Surrogate-model predictions

Q: What does ML-estimated r2SCAN+rVV10 give for Pnnm PtGe2(110) on I4/mmm Y2BiO2(103)?
A: The W_sep is 1.09 J/m^2.

Q: What does ML-estimated r2SCAN+rVV10 give for Pm-3m ScAl3(110) on Fd-3m YIr2(100)?
A: The W_sep is 3.85 J/m^2.

Task: estimate the ML-estimated r2SCAN+rVV10 result for a film of chromium(100) on NbIr(110).
Answer: W_sep 4.27 J/m^2

Task: estimate the ML-estimated r2SCAN+rVV10 result for P63/mmc Tm(0001) on Pm-3m HoTl(111).
Answer: W_sep 2.34 J/m^2